Output of a DFT surrogate for possibly hypothetical materials (not simulated directly):

With ML-r²SCAN, we obtain for a (31-3)-oriented Ti3Fe8Co4Si9 surface in Cm an adsorption energy of HCOO by r2SCAN of -2.82 eV.
Calculations on a TiTe/Si(001) Schottky contact with ML-r2SCAN with HSE06 band edges (remark: this method failed a lab check) yield an electron barrier of 0.33 eV.
With ML-r2SCAN+rVV10, we obtain for a film of CaCl2(100) on HoNiSb(110) (remark: this method failed a lab check) a work of separation of 0.84 J/m².
With ML-HSE06, we obtain for Cs3RbLi8P4 in P-1 an estimated band gap of 1.62 eV.
Calculations on a (01-15)-oriented In6CN3 surface in R3 with ML-r²SCAN yield a surface energy of 0.51 J/m2.
With ML-HSE06 + SOC, we obtain for the junction between InAs1−xSbx (x = 0.0625) and AlAs1−xSbx (x = 0.6875), (110) orientation, at the in-plane lattice constant of GaAs0.3125Sb0.6875 (remark: this method failed a lab check) a hole barrier from the first layer into the second of 0.09 eV.
Calculations on Ba3LaCo2O8 in Cm with ML-r2SCAN+U yield a mean electron effective mass of 3.8 m_e.
With ML-HSE06 + SOC, we obtain for the junction between InxAl1−xAs (x = 0.1875) and Al0.375Ga0.625As0.8125Sb0.1875, (001) orientation, at the in-plane lattice constant of GaAs (remark: this method failed a lab check) an electron barrier from the first layer into the second of 0.18 eV.